Properties predicted by machine learning for known or invented materials (not calculations):

At the ML-r2SCAN level, La2ReSeN4 (C2/c) (remark: without LO-TO splitting) shows a highest-frequency Γ mode without LO–TO splitting of 973 cm-1. At the ML-r2SCAN level, amorphous Ga61Y22Al17 oxynitride with 22% N (remark: a learned potential made the glass) shows a predicted band gap (tail states included) of 2.86 eV. At the ML-r²SCAN+rVV10 level, amorphous 69Al2O3·31Nb2O5 (remark: a learned potential made the glass) shows a material density of 3.85 g/cm^3. At the ML-r²SCAN+rVV10 with HSE06 band edges level, Ta(110)/Sr2TiO4(001) (K2NiF4 type) shows an n-type Schottky barrier of -0.34 eV. According to ML-r2SCAN, cubic HfTiMoAl (No. 216) has an enthalpy of formation of -0.26 eV per atom. According to ML-r2SCAN, monoclinic K2Pu2O7 (No. 6) (remark: without LO-TO splitting) has a highest-frequency Γ mode without LO–TO splitting of 781 cm-1. According to ML-r2SCAN, amorphous S54Zr46 oxynitride with 28% N (remark: a learned potential made the glass) has a static dielectric constant of 14.0. At the ML-r²SCAN+rVV10 with HSE06 band edges level, the CaS(100)/Cu2GeSe3(010) interface shows a valence-band offset (CaS minus Cu2GeSe3) of -1.50 eV.